Surrogate-model predictions

{"formula": "Fd-3m LaRh2(100) on Pnma Co2Si(001)", "xc": "estimated r²SCAN+rVV10", "work of separation W_sep [J/m²]": 3.4}
{"formula": "Co2FeAl(100) covered by Ag(110)", "xc": "estimated r²SCAN+rVV10", "work of separation W_sep [J/m²]": 2.9}
{"formula": "ScSe(100) covered by Pt(110)", "xc": "estimated r²SCAN+rVV10", "work of separation W_sep [J/m²]": 3.2}
{"formula": "I4/mmm Pr2O2Te(103) on R-3m RbTmS2(10-14)", "xc": "estimated r²SCAN+rVV10", "work of separation W_sep [J/m²]": 1.2}